crystal  space group  system  method  remark  result
Ca2Cr3O8  P-1  -  ML-r²SCAN+U  -  zero point energy 71.6 meV/atom
trigonal erbium oxysulfide (Er₂O₂S)  P-3m1, trigonal  -  ML-r2SCAN meta-GGA  -  hydrostatic bulk modulus 137 GPa
rhombohedral ScCr(BO₃)₂  R-3, rhombohedral  T/K = 300  ML-r²SCAN+U  -  frequency below which heat is carried (50%) 125 cm-1
rhombohedral Bi₃Mn₂Ta₃O₁₄  R-3m, rhombohedral  -  ML-r²SCAN+U  -  hole mass (in the ab plane) 4.2 m_e
monoclinic C₁₂H₁₇NS  P2₁, monoclinic  -  ML-r2SCAN meta-GGA  -  r2SCAN gap without the coupling 3.61 eV
orthorhombic Ti₂Rh₅Si  Pbam, orthorhombic  -  ML-r2SCAN meta-GGA  -  volume 13.7 Å³ per atom
orthorhombic bismuth indate (BiInO₃)  Pnma, orthorhombic  tin incorporated on the indium sublattice, in the growth limit that most favours this defect  ML-r²SCAN+rVV10 with HSE06 band edges  further charges may be stable  formation energy with Fermi level at valence band top (charge +1) -1.84 eV
rhombohedral Ge₃Rh₂Te₂  R-3m, rhombohedral  -  ML-r2SCAN meta-GGA  -  Poisson ratio 0.344